Machine-learning estimates, not calculations

BaZrO₃ (110)/Y₂Ti₂O₇ (110) interface; surrogate r²SCAN+rVV10; work of separation W_sep: 1.51 J/m^2
CoAl₂O₄ (110)/Ge (110) interface; surrogate r²SCAN+rVV10; work of separation W_sep: 1.43 J/m^2
MnPt (101)/PmPo (100) interface; surrogate r²SCAN+rVV10; work of separation W_sep: 2.09 J/m^2
Al (001) on top of TiSi-terminated Ti₅Si₃ (101̄1); surrogate r²SCAN+rVV10 (remark: this method has passed no lab check, and failed one on pairs that react); work of separation W_sep: 2.77 J/m^2
tetragonal PbTiO₃ (100)/ZnCl₂ (010) interface; surrogate r²SCAN+rVV10; work of separation W_sep: 0.7 J/m^2
MoSi₂ (110)/Ti₂AlN (0001) interface; surrogate r²SCAN+rVV10; work of separation W_sep: 5.02 J/m^2
HfC (100)/CdP₂ (100) interface; surrogate r²SCAN+rVV10 (remark: this method failed a lab check: work of separation); work of separation W_sep: 0.95 J/m^2
I4/mmm ZrAl3(001) on I4/mcm Cr5B3(101); surrogate r²SCAN+rVV10; work of separation W_sep: 4.46 J/m^2
SrZnO₂ (100)/CdF₂ (111) interface; surrogate r²SCAN+rVV10; work of separation W_sep: 0.83 J/m^2
CoSn₂ (110)/BaCO₃ (100) interface; surrogate r²SCAN+rVV10 (remark: this method failed a lab check: work of separation); work of separation W_sep: 0.53 J/m^2
C2/c Pd5B2(100) on P-421c Pd4S(110); surrogate r²SCAN+rVV10; work of separation W_sep: 3.41 J/m^2
Au (111)/Mo₃Te₄ (011̄2) interface; surrogate r²SCAN+rVV10; work of separation W_sep: 0.89 J/m^2